Surrogate-model predictions

monoclinic HfO2 in P21/c, F on O's site next to interstitial Mn
functional: ML-predicted HSE06
remark: shallow levels aren't counted
(+3/+2) level measured from the valence band maximum: 2.49 eV